{"compound": "PtIn3", "space_group": "P4/nmm", "method": "ML-r2SCAN", "shear modulus G [GPa]": 24.9}
{"compound": "CoMg3Sn4 intermetallic", "space_group": "P4/mmm, No. 123", "method": "ML-r2SCAN", "shear modulus G [GPa]": 16.6}
{"compound": "CaIr4Ga3 intermetallic", "space_group": "P4/mmm, No. 123", "method": "ML-r2SCAN", "shear modulus G [GPa]": 84}
{"compound": "sodium rhodium lead oxide (Na3RhPb2O7)", "space_group": "P2/c, No. 13", "method": "ML-r2SCAN", "shear modulus G [GPa]": 41.6}
{"compound": "MgInGa4 intermetallic", "space_group": "Immm, No. 71", "method": "ML-r2SCAN", "shear modulus G [GPa]": 13.2}
{"compound": "Y6BiSb2As3", "space_group": "C2/m, No. 12", "method": "ML-r2SCAN+rVV10", "shear modulus G [GPa]": 46.9}
{"compound": "CaYMgHg6 intermetallic", "space_group": "P4/nmm, No. 129", "method": "ML-r2SCAN", "shear modulus G [GPa]": 16.3}
{"compound": "Ra2IBrF2", "space_group": "P4mm, No. 99", "method": "ML-r2SCAN+rVV10", "shear modulus G [GPa]": 17.1}